| formula | symmetry | method | efficiency of an ideal solar cell 0.5 μm thick by direct absorption [%] |
|---|---|---|---|
| NbLaNaRbO₅ | P4/nmm | ML-r2SCAN shifted to the HSE06 gap | 0.0 |
| C2H4N6O2 | C2/c | ML-r2SCAN+rVV10 shifted to the HSE06 gap | 2.7 |
| NbH8C5N5O6 | C2/c | ML-r2SCAN+rVV10 shifted to the HSE06 gap | 0.0 |
| TlRb₂SbF₆ | R3 | ML-r2SCAN shifted to the HSE06 gap | 0.0 |
| Rb₂In₂SnO₆ (rubidium indium tin oxide) | C2/m | ML-r2SCAN shifted to the HSE06 gap | 0.0 |
| CoNbF₆ (cobalt niobium fluoride) | Fm3̄m | ML-r2SCAN+U shifted to the HSE06 gap | 1.8 |
| Li6HCl5 | C2/m | ML-r2SCAN shifted to the HSE06 gap | 0.1 |
| Cu2SeI8 | P-1 | ML-r2SCAN+rVV10 shifted to the HSE06 gap | 28.9 |